ML-r²SCAN+rVV10 predicts that a Zr2Si (001)/BiGaO3 (001) junction (remark: this method failed a lab check) has a work per unit area to separate the interface into two free surfaces of 3.02 J/m2.
an ML model of the study of adsorption in HSE06 (starting from r²SCAN+rVV10's structures) gives a (101) slab of Nb5Mn (space group No. 123) an E_ads(H) from HSE06 of -1.03 eV.
ML-r²SCAN with HSE06 band edges predicts that a Ta3Sb/O-terminated diamond (110) Schottky contact (remark: this method failed a lab check) has a ΦBn of 3.22 eV.
ML-HSE06 gives RbMnIO6 (space group No. 149) a high-frequency dielectric constant of 3.36.
ML-r²SCAN with HSE06 band edges gives a PtSi/O-terminated diamond (110) Schottky contact (remark: this method failed a lab check) a ΦBn of 3.34 eV.
ML-r²SCAN+U predicts that La2BeO4 (space group No. 139) has a bulk elastic modulus of 169 GPa.
ML-r2SCAN gives Ra2SiO4 (space group No. 12) a predicted band gap Eg of 4.40 eV.
ML-r²SCAN+U gives a (001) slab of Mn2HfO4 (space group No. 95) a surface energy per unit area of 1.17 J/m2.
ML-r²SCAN with HSE06 band edges predicts that an Al interstitial (Al_i) in InAl3P4 (space group No. 215) (remark: further charges may be stable) has a (+/0) CTL above the VBM of 2.32 eV.
ML-r²SCAN with HSE06's shift gives Si0.68Zr0.21Li0.11O1.84 glass (remark: a learned potential made the glass; this method failed a lab check) a predicted optical gap E_opt from Tauc extrapolation of 5.96 eV.
ML-r2SCAN predicts that Mg2Rh6N (space group No. 129) has a modulus of rigidity of 95 GPa.
ML-HSE06 gives bismuth indate (BiInO3) (space group No. 55) a high-frequency dielectric constant of 5.21.
ML-HSE06 + SOC predicts that the interface of AlAs1−xSbx (x = 0.75) with In0.4375Al0.0625Ga0.5As on InAs(001) (remark: this method failed a lab check) has a ΔEv (AlAs0.25Sb0.75 relative to In0.4375Al0.0625Ga0.5As) of -0.06 eV.
ML-r2SCAN gives an AuSb2/c-BN (110) Schottky contact an interface energy of 3.58 J/m2.
ML-r2SCAN predicts that Ga/Sn site exchange in Ca3Ga2Sn3O12 (space group No. 230) (charge: 0) has an energy cost of swapping two nearby atoms of 0.78 eV.
ML-r²SCAN+rVV10 predicts that YBi3(AsO4)4 (space group No. 81) has a predicted band gap Eg of 3.84 eV.
ML-r2SCAN gives Sc2NbB5 (space group No. 51) a bulk elastic modulus of 215 GPa.
ML-r2SCAN gives the (013) surface of Nb15In12Rh2O4 (space group Immm) a workfunction of 4.13 eV.
ML-r²SCAN+rVV10 with HSE06 band edges gives the single-layer WS2/Rh (100) interface (remark: this method failed a lab check) a ΦBn of 0.96 eV.
ML-r²SCAN+rVV10 gives an YPt2 (100)/Ga7Te10 (01-12) junction (remark: this method failed a lab check) a work per unit area to separate the interface into two free surfaces of 1.93 J/m2.
ML-r2SCAN gives MgSc2O4 (space group Imma) an electronic contribution to the dielectric constant from r2SCAN of 3.80.
ML-r²SCAN+rVV10 predicts that Al4CuGe3Se4S4 (space group No. 156) has a ΔEf of -0.75 eV per atom.
ML-r2SCAN gives a (112) slab of MgAu6Sn (space group No. 123) a workfunction of 4.72 eV.
ML-r²SCAN+rVV10 gives amorphous Sn7Se80S13 (remark: a learned potential made the glass) a formation energy of 0.03 eV per atom.
ML-HSE06 predicts that BiSc5Te4 (space group No. 71) has a predicted band gap Eg of 0.00 eV.
ML-r²SCAN+rVV10 predicts that a TaAs (001)/GaP (110) junction, coincidence cell 2 (remark: this method failed a lab check) has a work per unit area to separate the interface into two free surfaces of 3.07 J/m2.
ML-r²SCAN+U gives U2AgBiO3F7 (space group No. 14) a bulk elastic modulus of 77 GPa.
ML-r²SCAN+U and HSE06 predicts that Na2FeF5 (space group No. 62) has a high-frequency dielectric constant of 2.09.
ML-r2SCAN gives a stack with a mixed oxide of europium (50%) and lutetium (50%) between amorphous SiO2 and amorphous HfO2 at a coverage of 10.9×10¹⁴ cations/cm² (remark: a learned potential made the glass; this method failed a lab check; the HfO2 is largely crystalline) a threshold voltage shift of -0.353 V.
ML-HSE06 + SOC gives the interface of InAs with AlAs1−xSbx (x = 0.75) on In0.5Al0.5P(001) (remark: this method failed a lab check) a ΔEv (InAs relative to AlAs0.25Sb0.75) of -0.15 eV.
ML-r²SCAN+rVV10 predicts that Ta0.66La0.34O2.16 glass (remark: a learned potential made the glass) has a tensile modulus of 85 GPa.
ML-r2SCAN predicts that a NbRh/AlSb (110) Schottky contact has an interface energy of 0.24 J/m2.